Estimates, from a fitted model

# ML-estimated formation enthalpy [eV/atom]; ML-estimated average volume per atom [Å³]; ML-estimated point of fusion [kelvin]; ML-estimated modulus of rigidity [GPa]
Cs3Li(MoO4)2 [P-3m1], -2.3 20.5 1108 12
Eu3CF5, -3.4 16.03 1401 28
H4MgSr, -0.45 12.16 1032 32
intermetallic Sc7Co6, -0.32 16.40 1388 42
Ba3Al3Mo3As11, -0.65 24.4 1374 28
Nd0.3La0.7CoO2.992 (neodymium lanthanum cobalt oxide), -2.6 11.22 1935 80
intermetallic MgPt2, -0.60 15.86 1817 64
intermetallic Au5Zr, -0.34 17.52 1421 39
TmO3 (thulium oxide), -2.5 11.62 1509 54
Co3Ge3O17Rb3V2, -2.0 13.97 1361 37
BaSb2H24O18, -1.2 9.00 608 15
Si3Ni, -0.21 14.70 1127 66
Ba3Mn3Si7 (barium manganese silicide), -0.38 21.9 1384 38
AlBi25O39 (aluminum bismuth oxide), -1.3 16.17 1150 29
Ce3V2N6 (cerium vanadium nitride), -1.6 13.09 2030 90
CoI3, -0.26 33.9 564 8
K6Sb2Mo3Pt3O18, -1.7 16.63 1065 16
Pr2InSb3 (praseodymium indium antimonide), -0.9 29.3 1513 32
ordered Al0.5Ga0.5H3, 0.10 10.40 458 21
K2Cd3F8, -2.6 15.83 1179 21
Te0.39Se0.61, -0.03 28.6 616 14
SbO4 [C2/c], -0.69 13.84 747 34
Cs3AlIF9, -2.9 19.12 814 12
Br2H4O2Sr, -1.5 15.21 641 13
FeC2 (iron carbide), 0.31 8.37 1649 120
YP2 (yttrium phosphide) [Imma], -1.2 20.0 1702 52
CuSeO4 [Cmcm], -0.8 12.21 886 30
intermetallic Gd7Au, -0.28 31.0 1421 22
LaSi3, -0.51 19.57 1545 49
Cs2NaCeI6 (cesium sodium cerium iodide), -1.7 47.2 896 6.1
CaP6 (calcium phosphide), -0.40 20.8 1037 26
Bi3NbO7, -1.8 14.65 1400 45